Estimates, from a fitted model

For each compound: ML-estimated volume per atom [Å³]; ML-estimated Young's modulus [GPa]
CdMg₂KB₂O₆F = 11.8 100
Ca3ZrH10 = 10.6 100
CaZrSi₁.₉₄Ge₀.₀₆O₇ (No. 5) = 12.3 180
K₆Mn₆Te₃Pt₂O₂₉ = 13.9 100
PbSO₂ (No. 74) = 16.7 52
beryllium zinc sulfide Be₀.₃Zn₀.₇S = 18.1 100
Ag₆CsBrO₂F₄ = 17.9 31
CsRb2YbF6 = 21 47
Pnnm Br7Sb6 = 33 21
calcium copper oxide Ca₂Cu₃O₅ = 12.0 130
neodymium scandium vanadium oxide Nd₃Sc₆VO₁₆ = 12.4 190
ErGeZr₄ = 22 120
Na₂CNSClO₄ = 15.7 28
gadolinium rhenium sulfide Gd₂Re₆S₁₁ = 18.7 120
CaIn₅ intermetallic (No. 216) = 27 42
ytterbium copper aluminum sulfide YbCuAl₅S₁₀ = 20 78